TiN (001)/AlF3 (01−12)
functional: ML-r2SCAN+rVV10
remark: this method failed a lab check
work of separation: 0.59 J/m²

Zn2NCl in R-3m, no. 166
functional: ML-r2SCAN
static permittivity: 15.3